Estimates for ideal, clean interfaces

| Compound | Method | Remark | Work of separation [J/m²] |
|---|---|---|---|
| film of tetragonal GeO₂(110) on SrS(100) | ML-r²SCAN+rVV10 | - | 0.74 |
| film of CuAl₂(110) on ZrIr₃(111) | ML-r²SCAN+rVV10 | - | 4.62 |
| film of YH₂(111) on NiSi₂(111) | ML-r²SCAN+rVV10 | - | 2.68 |
| film of BaCO₃(001) on LiBr(110) | ML-r²SCAN+rVV10 | - | 0.61 |
| film of MnSb(10-11) on K₂PtCl₄(100) | ML-r²SCAN+rVV10 | this method failed a lab check: work of separation | 0.38 |
| Pm-3m YbPd(110) on P4/mmm CoPt(101) | ML-r²SCAN+rVV10 | - | 2.84 |
| Ir(111) on monoclinic tungsten trioxide-structured WO₃(001) | ML-r²SCAN+rVV10 | this method failed a lab check: a work of adhesion's change between two substrates | 0.71 |
| film of KBr(110) on InGaSb₂(100) [zincblende (110)] | ML-r²SCAN+rVV10 | - | 0.5 |